# Estimates from a network trained on simulations for materials that may not exist (not first-principles results)

## AcPd7Au4 [P-1], (001) surface
ML-RPBE results
E_surf: 0.80 J m-2

## Mo4PdPt7Rh [R3m, No. 160], (10-11) facet
ML-DFT-r2SCAN results
E_surf: 2.30 J m-2